Estimates from a network trained on simulations for materials that may not exist:

ML-DFT-r2SCAN run on Sc3Zr6C8 [R3] finished: E_form = -0.84 eV/atom